U3Al2In2Ru3Cl11 (Imm2) (at 300 K) was studied in ML-r²SCAN, where its κL (isotopically pure) equals 0.56 W m-1 K-1.
SrAmTiO4 (I4mm) (at 300 K) was studied in ML-r²SCAN, where its κL (isotopically pure) equals 4.1 W m-1 K-1.
Na₃TiSnHg₂P₅ (#14) (at T = 300 K) was studied in ML-r²SCAN, where its κL (isotopically pure) equals 0.74 W m-1 K-1.
Within ML-r²SCAN, OsBeGe (I4mm) (at 300 K) is found to have a κL (isotopically pure) of 24.4 W m-1 K-1.
chromium antimony triselenide (#62) was studied in ML-r2SCAN+rVV10, where its r2SCAN-BTE orientationally averaged lattice thermal conductivity at 300 K in the isotopically pure limit equals 2.41 W m-1 K-1.
Ca₂NdTaO₆ (#7) was studied in ML-r²SCAN, where its r2SCAN-BTE orientationally averaged lattice thermal conductivity at 300 K in the isotopically pure limit equals 1.85 W m-1 K-1.
Within ML-r2SCAN+rVV10, Ba₃Ag₂Se₄ (#12) (at T = 300 K) is found to have a κL (isotopically pure) of 0.95 W m-1 K-1.
Within ML-r2SCAN+rVV10, Ag₂V₂Te₃ (#194) (temperature: 300) is found to have a r2SCAN-BTE orientationally averaged lattice thermal conductivity at 300 K in the isotopically pure limit of 0.80 W m-1 K-1.
Rb2PtSe2 (Immm) (at 300 K) was studied in ML-r2SCAN+rVV10, where its κL (isotopically pure) equals 2.85 W m-1 K-1.
Within ML-r2SCAN+rVV10, BaCaSc₂Se₅ (#36) is found to have a r2SCAN-BTE orientationally averaged lattice thermal conductivity at 300 K in the isotopically pure limit of 1.71 W m-1 K-1.
Within ML-r²SCAN, Ca₂PbZrO₆ (#14) (at T = 300 K) is found to have a κL (isotopically pure) of 3.4 W m-1 K-1.
Within ML-r²SCAN, Rb₃NbO₄ (#43) is found to have a r2SCAN-BTE orientationally averaged lattice thermal conductivity at 300 K in the isotopically pure limit of 0.67 W m-1 K-1.
Within ML-r2SCAN+U, Cr(MoO₃)₂ (#14) (at T = 300 K) is found to have a κL (isotopically pure) of 21.8 W m-1 K-1.
Within ML-r2SCAN+U, MgMnV₄O₁₂ (#2) (at T = 300 K) is found to have a κL (isotopically pure) of 2.95 W m-1 K-1.
Within ML-r2SCAN+rVV10, RbLiSe (#62) (at T = 300 K) is found to have a κL (isotopically pure) of 1.63 W m-1 K-1.
CuAu₂PS₄ (#1) (temperature: 300) was studied in ML-r²SCAN, where its r2SCAN-BTE orientationally averaged lattice thermal conductivity at 300 K in the isotopically pure limit equals 0.79 W m-1 K-1.
Within ML-r2SCAN+D4, Ba3Pd2S (P63/mmc) is found to have a r2SCAN-BTE orientationally averaged lattice thermal conductivity at 300 K in the isotopically pure limit of 1.00 W m-1 K-1.
Y₄Si₃IO₈ (#1) (at T = 300 K) was studied in ML-r²SCAN, where its κL (isotopically pure) equals 3.13 W m-1 K-1.
Within ML-r²SCAN, Li₃Mg₆In₄F₂₅ (#4) (at T = 300 K) is found to have a κL (isotopically pure) of 1.53 W m-1 K-1.
Within ML-r²SCAN, Ba₂HfMg₂Al₄O₁₂ (#55) is found to have a r2SCAN-BTE orientationally averaged lattice thermal conductivity at 300 K in the isotopically pure limit of 3.3 W m-1 K-1.
Within ML-r²SCAN, BaGd2PtO5 (P4/mbm) (at 300 K) is found to have a κL (isotopically pure) of 2.99 W m-1 K-1.
Within ML-r²SCAN, Ag₂HgSiSe₂O₂ (#5) is found to have a r2SCAN-BTE orientationally averaged lattice thermal conductivity at 300 K in the isotopically pure limit of 0.39 W m-1 K-1.
Within ML-r²SCAN, Ba₂BiAgHf₄O₁₂ (#6) (temperature: 300) is found to have a r2SCAN-BTE orientationally averaged lattice thermal conductivity at 300 K in the isotopically pure limit of 1.54 W m-1 K-1.
magnesium selenate (#166) (at T = 300 K) was studied in ML-r²SCAN, where its κL (isotopically pure) equals 6.4 W m-1 K-1.